# Approximate values from a learned model for possibly hypothetical materials (not calculations)

S₄Sn₃Sr (Pm, No. 6), Nd substituting for Sn by ML-HSE06 hybrid DFT (remark: further charges may be stable; 4f levels left out) → (0/+) level relative to the valence band maximum 1.07 eV
Ba21Zn4SiGe3N22 (P2/m), interstitial N by ML-r2SCAN with HSE06 band edges (remark: further charges may be stable) → (0/+) level relative to the valence band maximum 0.84 eV
Ag₃Ba₃InTe₆ (Cmc2₁, No. 36), Zr substituting for In by ML-DD-RSH-CAM (remark: further charges may be stable) → (0/+) level relative to the valence band maximum 1.13 eV
HgNi₂S₄Sn (I-42m, No. 121), H interstitial by ML-HSE06 hybrid DFT (remark: further charges may be stable) → (0/+) level relative to the valence band maximum 0.92 eV
AsIn₂P (P-4m2, No. 115), Sn substituting for In by ML-r2SCAN+rVV10 with HSE06 band edges (remark: further charges may be stable) → (0/+) level relative to the valence band maximum 0.87 eV
strontium magnesium fluoride (SrMgF₄) (Cmc2₁, No. 36), vacant F site by ML-DD-RSH-CAM (remark: further charges may be stable) → (0/+) level relative to the valence band maximum 8.97 eV
Ca2FeMoO6 (P-1), Fe on Ca's site by ML-DD-RSH-CAM (remark: further charges may be stable) → (0/+) level relative to the valence band maximum 1.40 eV
zinc peroxide (ZnO₂) (Pa-3, No. 205), H interstitial by ML-HSE06 hybrid DFT (remark: further charges may be stable) → (0/+) level relative to the valence band maximum 0.45 eV
BaO (Fm-3m), Co on Ba's site by ML-r2SCAN with HSE06 band edges (remark: further charges may be stable) → (0/+) level relative to the valence band maximum 1.77 eV
HgS₂Zn (P3m1, No. 156), Li interstitial by ML-r2SCAN with HSE06 band edges (remark: further charges may be stable) → (0/+) level relative to the valence band maximum 1.46 eV
GaO₉V₃ (C2/c, No. 15), O self-interstitial by ML-r2SCAN with HSE06 band edges (remark: further charges may be stable) → (0/+) level relative to the valence band maximum 1.87 eV
ZnSnN2 (Pna21), Al on Zn's site by ML-r2SCAN with HSE06 band edges (remark: further charges may be stable) → (0/+) level relative to the valence band maximum 1.31 eV
Ti2Pt2SnSi (Pm), Fe on Si's site by ML-r2SCAN with HSE06 band edges (remark: further charges may be stable) → (0/+) level relative to the valence band maximum 0.27 eV
calcium acid pyrophosphate (CaH₂P₂O₇) (C2/c, No. 15), Li substituting for Ca by ML-DD-RSH-CAM (remark: further charges may be stable) → (0/+) level relative to the valence band maximum 1.64 eV
germanium disulfide (GeS₂) (Fdd2, No. 43), F substituting for S by ML-r2SCAN+rVV10 with HSE06 band edges (remark: further charges may be stable) → (0/+) level relative to the valence band maximum 1.78 eV
Cu₂MgSiTe₄ (I-42m, No. 121), Dy substituting for Cu by ML-HSE06 hybrid DFT (remark: further charges may be stable; 4f levels left out) → (0/+) level relative to the valence band maximum 0.87 eV